ML-RPBE gives a (302)-oriented KNb₂O₅ surface (Pnma) a nitrogen adsorption energy calculated with the RPBE functional of 0.33 eV.
ML-r²SCAN predicts that Ga3V on amorphous ZrO2 (remark: a learned potential made the glass; this method failed a lab check) has an effective work function of the metal on the dielectric of 3.99 eV.
ML-r²SCAN gives the Ba_Sc + Sc_Ba antisite pair in BaScCuS₃ (Cmcm) (charge: 0) an E_f (close antisite pair) of 3.69 eV.
ML-r²SCAN gives Sc₇B₆C₆N (Cmmm) a shear modulus G of 133 GPa.
ML-r2SCAN+rVV10 predicts that Fm-3m Rh2P(100) on P-3m1 Pd3P2S8(0001) (remark: this method failed a lab check) has a separation work of 1.89 J m-2.
ML-HSE predicts that Ag₃Cl₂F (I4/mmm) has an estimated electronic band gap of 1.97 eV.
ML-r2SCAN with HSE06 band edges gives Ta5B6 on N-terminated diamond(110) (remark: this method failed a lab check) an n-SBH of 2.57 eV.
ML-r²SCAN predicts that Pu₃SnSb₄RuO₂₁ (P1̄) has a m_h* of 7.9 m_e.
ML-r2SCAN+rVV10 with HSE06 band edges predicts that P63/mmc Nb2GaC(0001) on Im-3 AgSb3(110) (remark: this method failed a lab check) has an n-SBH of 0.36 eV.
ML-r2SCAN on a learned potential's paths gives V_Se migration in CsBi(SeO₄)₂ (R3̄) (ion charge: 2, path: the easiest) a barrier height for migration of 1.68 eV.
ML-r2SCAN+rVV10 gives a (100)-oriented Sr₁₀La₉Y₂Te₂₇ surface (P4₁) a work function φ of 4.13 eV.
ML-HSE06 with spin–orbit coupling gives an Al₀.₁₂₅Ga₀.₈₇₅As₀.₆₂₅P₀.₃₇₅/Al₀.₆₂₅Ga₀.₃₇₅As₀.₁₈₇₅P₀.₈₁₂₅ heterostructure, pseudomorphic on AlAs(110) (remark: this method failed a lab check) an E_v(Al₀.₁₂₅Ga₀.₈₇₅As₀.₆₂₅P₀.₃₇₅) - E_v(Al₀.₆₂₅Ga₀.₃₇₅As₀.₁₈₇₅P₀.₈₁₂₅) of 0.43 eV.
ML-HSE06 with spin–orbit coupling gives an AlAsP (25% P)/AlAsSb (50% Sb) heterostructure, pseudomorphic on In₀.₈₁₂₅Ga₀.₁₈₇₅P(001) (remark: this method failed a lab check) an E_c(AlAs₀.₅Sb₀.₅) - E_c(AlAs₀.₇₅P₀.₂₅) of 0.35 eV.
ML-r2SCAN+rVV10 predicts that Pt₃Sn (111) on top of C-terminated Ti₃AlC (001) (antiperovskite type) (remark: this method failed a lab check) has an ideal work of separation (W_sep) of 3.66 J m-2.
ML-r2SCAN+rVV10 gives Pnma SrCaSn(001) on Fm-3m Ba2MgWO6(100) (remark: this method failed a lab check) a separation work of 1.53 J m-2.
ML-HSE gives Y6ZrSb2WO18 (R-3) an ε_∞ of 4.28.
ML-r2SCAN with HSE06's shift gives amorphous Ge34Sn7H3Te56 (remark: a learned potential made the glass; this method failed a lab check) an estimated Tauc-plot optical bandgap of 0.36 eV.
ML-LDA predicts that the (0001) surface of Rb2MgO2 (P-3m1) has a VBM depth below vacuum of 1.75 eV.
ML-r²SCAN predicts that Sr₃Ga₂ (P4/mbm) has a shear modulus G of 14.1 GPa.
ML-r²SCAN gives a (101)-oriented TaCoAg surface (Pnma) a work function φ of 4.37 eV.
ML-HSE06 with spin–orbit coupling gives a gallium antimonide/gallium arsenide heterostructure, pseudomorphic on InP(001) (remark: this method failed a lab check) an E_v(GaSb) - E_v(GaAs) of 0.67 eV.
ML-HSE06 with spin–orbit coupling gives a gallium nitride/Mg₀.₂₅Cd₀.₀₆₂₅Zn₀.₆₈₇₅O heterostructure, pseudomorphic on AlN(0001) (remark: this method failed a lab check) an E_c(Mg₀.₂₅Cd₀.₀₆₂₅Zn₀.₆₈₇₅O) - E_c(GaN) of -0.28 eV.
ML-r²SCAN gives Co₄ZrS₈ (P2₁/m) (T = 300 K) a lattice contribution to thermal conductivity in the isotopically pure limit of 7.5 W/(m·K).
ML-r2SCAN with HSE06 band edges gives the ScCo/α-Ga₂O₃ (0001) interface (remark: this method failed a lab check) an n-SBH of -0.09 eV.